Surrogate-model predictions

1. Ti₃InN(110) (Pm3̄m)/SrY₂O₄(100) (Pnma): estimated r2SCAN+rVV10 (remark: this method failed a lab check: work of separation) work of separation 1.49 J/m²
2. PdCu₃(111) (Pm3̄m)/Ir(111) (Fm3̄m): estimated r2SCAN+rVV10 work of separation 4.55 J/m²